Al7CsO2N6 (space group I-4m2, no. 119) by ML-HSE06 => static εr 9
WMoHg2Zr2O12 (space group P2_1, no. 4) by ML-r2SCANh => static εr 26
GaNp4Sr2Sb4O19 (space group P-1, no. 2) by ML-r2SCAN => static εr 20
Ni2CdSO6 (space group P2_1, no. 4) by ML-r2SCAN+U, with HSE06's ε∞ => static εr 10
Ca2HgZn2Te5 (space group I-4m2) by ML-r2SCANh => static εr 12
BaSb2La2O7 (space group P2/c) by ML-r2SCAN => static εr 21
BiRb2Te6Se2Br9 (space group P-1, no. 2) by ML-r2SCAN and r2SCAN+rVV10 => static εr 16
Co4Al3Te18O45 (space group Imma, no. 74) by ML-r2SCAN+U, with HSE06's ε∞ => static εr 18
CsNbB2O6 (space group Pmn21) by ML-r2SCAN => static εr 11
Ge2O7Se (space group Pmn2_1, no. 31) by ML-r2SCAN and r2SCAN+rVV10 => static εr 5.6
Sr2Mn(HSO3)2(SO3)2 (space group P-1) by ML-r2SCAN and HSE06 => static εr 7
ZnAg6O4 (space group P4_2/nmc, no. 137) by ML-r2SCAN => static εr 11